Machine-learning estimates, not calculations

According to ML-predicted r2SCAN+rVV10, hexagonal TaB2(0001) deposited on CaF2-type NiSi2(111) has a work per unit area to separate the interface into two free surfaces of 3.95 J m-2.
According to ML-predicted r2SCAN+rVV10, tetragonal MoO2(101) deposited on cubic Fe(110) has a work per unit area to separate the interface into two free surfaces of 2.79 J m-2.
At the ML-predicted r2SCAN+rVV10 level, rhombohedral Ti5Al2C3(0001) deposited on tetragonal Pt2Si(112) shows a work per unit area to separate the interface into two free surfaces of 4.49 J m-2.
At the ML-predicted r2SCAN+rVV10 level, the Al(001)/monoclinic tungsten trioxide-structured WO3(001) interface (remark: this method failed a lab check: a work of adhesion's change between two substrates) shows a reversible work per unit area to separate the interface into two free surfaces of 1.49 J m-2.
At the ML-predicted r2SCAN+rVV10 level, Im-3m Fe(110) on Pnma CoB(110) shows a work per unit area to separate the interface into two free surfaces of 4.58 J m-2.
According to ML-predicted r2SCAN+rVV10, CuPd(110) on Ga2O3(010) (β-gallia structure) (remark: this method failed a lab check: a work of adhesion's change between two substrates) has a reversible work per unit area to separate the interface into two free surfaces of 1.87 J m-2.
At the ML-predicted r2SCAN+rVV10 level, P4132 Mo3Al2C(110) on Im-3m Fe(110) shows a work per unit area to separate the interface into two free surfaces of 4.02 J m-2.
At the ML-predicted r2SCAN+rVV10 level, the Ce(001)/rock salt-structured HfN(110) interface (remark: this method has passed no lab check, and failed one on pairs that react) shows a reversible work per unit area to separate the interface into two free surfaces of 3.13 J m-2.
According to ML-predicted r2SCAN+rVV10, the Rh(001)/litharge-structured SnO(001) interface (remark: this method failed a lab check: a work of adhesion's change between two substrates) has a reversible work per unit area to separate the interface into two free surfaces of 2.38 J m-2.
According to ML-predicted r2SCAN+rVV10, CaCu5-type YCo5(10-10) deposited on orthorhombic NbB(001) has a work per unit area to separate the interface into two free surfaces of 4.99 J m-2.
At the ML-predicted r2SCAN+rVV10 level, Fd-3m YNi2(100) on Cmcm ZrSi(010) shows a work per unit area to separate the interface into two free surfaces of 3.18 J m-2.
According to ML-predicted r2SCAN+rVV10, the Ta(110)/C40-structured NbSi2(0001) interface (remark: this method has passed no lab check, and failed one on pairs that react) has a reversible work per unit area to separate the interface into two free surfaces of 4.97 J m-2.